Y15Sc7Be13Zn42 (space group Imm2)
functional: ML-r²SCAN
v_l: 5.21 km/s

V4LaAlN2 (space group P-6m2)
functional: ML-r²SCAN
v_l: 6.45 km/s

NiZnGa (space group P42/mmc)
functional: ML-r²SCAN
v_l: 5.16 km/s

TbNiZn (space group Pnma)
functional: ML-r²SCAN
v_l: 3.90 km/s

Ti9Zn2BPd5 (space group P-42m)
functional: ML-r²SCAN
v_l: 5.57 km/s

YbRu2P2 (space group Pmm2)
functional: ML-r²SCAN
v_l: 5.41 km/s

NiTi3Ca2 (space group P-3m1)
functional: ML-r²SCAN
v_l: 4.85 km/s

TaFe3Co3AgF21 (space group C2/c)
functional: ML-r2SCAN+U
v_l: 4.91 km/s

MgNiRh2 (space group I-4m2)
functional: ML-r²SCAN
v_l: 5.62 km/s

Sc3V10In21Pd5 (space group Fmmm)
functional: ML-r²SCAN
v_l: 4.35 km/s

Al6PdPt5 (space group Immm)
functional: ML-r²SCAN
v_l: 4.62 km/s

Ni2TaAl (space group Cmcm)
functional: ML-r²SCAN
v_l: 5.51 km/s

BaV(AsO4)2 (space group C2/m)
functional: ML-r2SCAN+U
v_l: 5.06 km/s

Sb2O3 (space group P21/c)
functional: ML-r2SCAN+rVV10
v_l: 2.90 km/s

SnNbS4 (space group I4122)
functional: ML-r²SCAN
v_l: 4.31 km/s

Ti3NiC (space group Cmcm)
functional: ML-r²SCAN
v_l: 7.35 km/s

IrNb3(PO4)6 (space group R3)
functional: ML-r²SCAN
v_l: 5.72 km/s

Lu2In10Co2SnPt3 (space group Cm)
functional: ML-r²SCAN
v_l: 3.76 km/s

K2Cu3Mg(PO4)3F (space group P21/m)
functional: ML-r²SCAN
v_l: 5.56 km/s

CaAuIn2Si (space group I4mm)
functional: ML-r²SCAN
v_l: 3.88 km/s

Ta4Sn2N (space group Fd-3m)
functional: ML-r²SCAN
v_l: 4.71 km/s

Sc2TcAu (space group P21)
functional: ML-r²SCAN
v_l: 4.58 km/s

Sr2Ca3Y4Ga3Au2 (space group C2)
functional: ML-r²SCAN
v_l: 3.74 km/s

GdNiGe2 (space group Cmcm)
functional: ML-r²SCAN
v_l: 4.57 km/s

Sc5PdTe4 (space group I4/m)
functional: ML-r²SCAN
v_l: 4.34 km/s

BiGaSe (space group P21/m)
functional: ML-r2SCAN+rVV10
v_l: 2.44 km/s

MgHf2Co2 (space group P4/mbm)
functional: ML-r²SCAN
v_l: 4.22 km/s

Y2V5 (space group C2/m)
functional: ML-r²SCAN
v_l: 4.57 km/s

GeS2 (space group Fdd2)
functional: ML-r2SCAN+rVV10
v_l: 3.59 km/s

CsNi4(ScO3)3 (space group P2/c)
functional: ML-r²SCAN
v_l: 6.39 km/s

Sr5TaCl4O2F7 (space group Pm)
functional: ML-r²SCAN
v_l: 4.38 km/s

La2Pd3ZnSb4 (space group P-4m2)
functional: ML-r²SCAN
v_l: 3.82 km/s